Estimates, from a fitted model

Here we consider I4/mmm BaSn$_2$As$_2$, which has an ML-estimated highest phonon frequency of 191 cm⁻¹.

It is well established that the ML-estimated highest phonon frequency of RbEu$_2$Ag$_3$Ir$_2$O$_9$ is 671 cm⁻¹.

Panel (b): Ce$_6$Br$_7$, room-temperature ML-estimated highest Γ-point phonon frequency 4.39 THz.